Machine-learning estimates, not calculations

the Pa3̄ PdAs₂(110)/F4̄3m TiNiSn(100) interface was studied in surrogate r2SCAN+rVV10 (remark: this method failed a lab check: work of separation), where its ideal work of separation equals 2.25 J m-2.

the Im3̄m Ir₃Ge₇(110)/Pm3̄m NbO(110) interface was studied in surrogate r2SCAN+rVV10, where its ideal work of separation equals 2.31 J m-2.

the P3̄m1 SiTe₂(0001)/R3̄m YOF(0001) interface was studied in surrogate r2SCAN+rVV10 (remark: this method failed a lab check: work of separation), where its ideal work of separation equals 0.34 J m-2.

the Pm3̄m ZrRu(110)/Pm3̄m LaMg(100) interface was studied in surrogate r2SCAN+rVV10, where its ideal work of separation equals 2.5 J m-2.

the P6₃/mmc LiO(112̄0)/Fddd Sc₂S₃(001) interface was studied in surrogate r2SCAN+rVV10, where its ideal work of separation equals 1.31 J m-2.

the Cmcm Pd₃Te₂(010)/P6₃/mmc Tl(101̄1) interface was studied in surrogate r2SCAN+rVV10, where its ideal work of separation equals 1.38 J m-2.

the Cmcm YSi(010)/P3̄m1 Mg₃Sb₂(011̄1) interface was studied in surrogate r2SCAN+rVV10 (remark: this method failed a lab check: work of separation), where its ideal work of separation equals 1.04 J m-2.

the R3̄m Sr₂NBr(101̄4)/I4̄2m Cu₂CdGeTe₄(110) interface was studied in surrogate r2SCAN+rVV10, where its ideal work of separation equals 0.9 J m-2.

Within surrogate r2SCAN+rVV10, Fm-3m CaS(100) on Pm-3m TlBr(110) is found to have an ideal work of separation of 0.4 J m-2.

Within surrogate r2SCAN+rVV10, the Fm3̄m Au(111)/I4̄ Ti₃Ge(110) interface is found to have an ideal work of separation of 3.14 J m-2.

the Pnma Nb₂C(011)/Im3̄m Cr(110) interface was studied in surrogate r2SCAN+rVV10, where its ideal work of separation equals 3.11 J m-2.

the TiSi₂(010) (C54 type)–Ir(111) interface was studied in surrogate r2SCAN+rVV10 (remark: this method has passed no lab check, and failed one on pairs that react), where its ideal work of separation equals 4.53 J m-2.

Within surrogate r2SCAN+rVV10, the P6₃/mmc VP(101̄0)/Pm3̄m ZrRh₃(100) interface is found to have an ideal work of separation of 4.3 J m-2.

Within surrogate r2SCAN+rVV10, the S-terminated 211 MAX-type Ti₂SC(0001)–Ir(111) interface (remark: this method has passed no lab check, and failed one on pairs that react) is found to have an ideal work of separation of 1.88 J m-2.

Within surrogate r2SCAN+rVV10, the Cmcm BaPd(010)/Fm3̄m NbN(100) interface is found to have an ideal work of separation of 0.92 J m-2.

Within surrogate r2SCAN+rVV10, the I4₁/amd Sn(100)/I4/mcm Zr₂Si(101) interface is found to have an ideal work of separation of 2.49 J m-2.

Within surrogate r2SCAN+rVV10, the Fm3̄m RbF(100)/Fd3̄m MgAl₂O₄(100) interface is found to have an ideal work of separation of 1.29 J m-2.

Within surrogate r2SCAN+rVV10, the Fm3̄m LaSb(100)/Fd3̄m YPt₂(111) interface is found to have an ideal work of separation of 2.02 J m-2.

the Cmcm LaRh(010)/Pm3̄m Ni₃Ge(100) interface was studied in surrogate r2SCAN+rVV10, where its ideal work of separation equals 3.11 J m-2.

the I4/mcm Cr₅B₃(101)/P4̄3m Cu₃NbSe₄(110) interface was studied in surrogate r2SCAN+rVV10 (remark: this method failed a lab check: work of separation), where its ideal work of separation equals 1.94 J m-2.

Within surrogate r2SCAN+rVV10, the Pnma Cr₃C₂(101)/P3̄m1 Ni₂In₃(101̄0) interface is found to have an ideal work of separation of 3.01 J m-2.

the rock salt-type NbN(001)–Rh(111) interface was studied in surrogate r2SCAN+rVV10 (remark: this method has passed no lab check, and failed one on pairs that react), where its ideal work of separation equals 3.73 J m-2.

the P6₃/mmc Sm(0001)/P3̄m1 Ti₂O(011̄1) interface was studied in surrogate r2SCAN+rVV10, where its ideal work of separation equals 2.45 J m-2.

the Fm3̄m Cu(100)/I4̄2d ZnSiAs₂(100) interface was studied in surrogate r2SCAN+rVV10 (remark: this method failed a lab check: work of separation), where its ideal work of separation equals 1.56 J m-2.